Estimated by a model fitted to DFT

Crystal  Space group  System  Method  Remark  Result
3C-SiC  F-43m  Y substituting for Si adjacent to P substituting for Si  ML-predicted HSE06  shallow levels aren't counted  +1/0 level, VBM-referenced 0.27 eV
cubic BN  -  Cl at an interstitial site in the first coordination shell of a single N atom replacing B  estimated HSE06  shallow levels aren't counted  +2/+1 level, VBM-referenced 0.83 eV